In contrast, cubic KCaF3 has an ML-estimated dielectric constant of 6.5.

Table 1. Selected properties of NbS2F. ML-estimated static dielectric constant ε(0): 25.0

Slide 4: NdIrO3 at a glance
ML-estimated static dielectric constant: 12.8

It is known that RbZnI3 has an ML-estimated static dielectric constant of 6.9.

The ML-estimated static dielectric constant of CuHfO3 (space group Pnma) equals 18.

CaIr(GeO3)3 is characterized by a room-temperature ML-estimated static dielectric constant of 10.7.